Surrogate-model predictions

Fm-3m Ca(100) on I-42d CaGeN2(001) by ML-estimated r2SCAN+rVV10 (remark: this method failed a lab check: work of separation) => work of separation 2.5 J/m^2
tetragonal TaO₂(110)/cubic ZrRu(100) interface by ML-estimated r2SCAN+rVV10 => work of separation 2.9 J/m^2
tetragonal SrNb₄O₆(001)/tetragonal BaHfN₂(001) interface by ML-estimated r2SCAN+rVV10 (remark: this method failed a lab check: work of separation) => work of separation 2.6 J/m^2
hexagonal Zr₅Al₃C(101̄0)/orthorhombic Y₃Ge₅(001) interface by ML-estimated r2SCAN+rVV10 => work of separation 2.8 J/m^2
cubic KHgF₃(110)/monoclinic HfSe₃(001) interface by ML-estimated r2SCAN+rVV10 => work of separation 0.3 J/m^2
rhombohedral Bi(0001)/orthorhombic ScGe(010) interface by ML-estimated r2SCAN+rVV10 => work of separation 0.8 J/m^2
R-3m LiPb(11-20) on Fm-3m NaCl(100) by ML-estimated r2SCAN+rVV10 (remark: this method failed a lab check: work of separation) => work of separation 0.3 J/m^2
body-centered tetragonal In(110)/orthorhombic Rb₂S₃(110) interface by ML-estimated r2SCAN+rVV10 (remark: this method failed a lab check: work of separation) => work of separation 0.3 J/m^2
I4/mcm Nb5Ge3(110) on R3m RbIO3(11-20) by ML-estimated r2SCAN+rVV10 (remark: this method failed a lab check: work of separation) => work of separation 3.3 J/m^2
Fm-3m PrH2(110) on Pmc21 AlInN2(010) [wurtzite (10-10)] by ML-estimated r2SCAN+rVV10 (remark: this method failed a lab check: work of separation) => work of separation 2.2 J/m^2
rhombohedral Ni₃Se₂(011̄2)/NaCl-type ErAs(100) interface by ML-estimated r2SCAN+rVV10 => work of separation 0.9 J/m^2
orthorhombic Y₃Ge₄(001)/TaN(112̄0) (P6̄m2) interface by ML-estimated r2SCAN+rVV10 => work of separation 2.8 J/m^2
MAX-phase Ti₂GaN(101̄1)/cubic Ir(111) interface by ML-estimated r2SCAN+rVV10 => work of separation 4.4 J/m^2
monoclinic Pt₃Si(101̄)/antifluorite K₂Te(110) interface by ML-estimated r2SCAN+rVV10 (remark: this method failed a lab check: work of separation) => work of separation 1 J/m^2
monoclinic Pd₅B₂(201)/cubic InSb(100) interface by ML-estimated r2SCAN+rVV10 (remark: this method failed a lab check: work of separation) => work of separation 1.8 J/m^2
rhombohedral Ge₄As₂Te₇(0001)/tetragonal Ba₂PbO₄(112) interface by ML-estimated r2SCAN+rVV10 => work of separation 0.5 J/m^2
film of CuZn(110) on Sr-terminated SrHfO₃(101) by ML-estimated r2SCAN+rVV10 (remark: this method failed a lab check: a work of adhesion's change between two substrates) => work of separation 1 J/m^2
hexagonal V₂AlC(0001)/rhombohedral MgB₉N(0001) interface by ML-estimated r2SCAN+rVV10 (remark: this method failed a lab check: work of separation) => work of separation 4.8 J/m^2
hexagonal Mo₂GaC(0001)/rhombohedral NaLuS₂(0001) interface by ML-estimated r2SCAN+rVV10 (remark: this method failed a lab check: work of separation) => work of separation 0.5 J/m^2
Fd-3m Si(111) on Fm-3m MgSe(100) by ML-estimated r2SCAN+rVV10 => work of separation 1.1 J/m^2
hexagonal TaSi₂(101̄0)/triclinic Te₃SeO₈(001) interface by ML-estimated r2SCAN+rVV10 (remark: this method failed a lab check: work of separation) => work of separation 2.6 J/m^2
P63/mmc Ti3SiC2(10-12) on I-42m Cu2CdSiTe4(001) by ML-estimated r2SCAN+rVV10 (remark: this method failed a lab check: work of separation) => work of separation 1.3 J/m^2
I4/mmm TiGa3(112) on Fm-3m Pb(111) by ML-estimated r2SCAN+rVV10 => work of separation 1.4 J/m^2
monoclinic Nb₂Se₃(101̄)/cubic SrHg(100) interface by ML-estimated r2SCAN+rVV10 => work of separation 1.5 J/m^2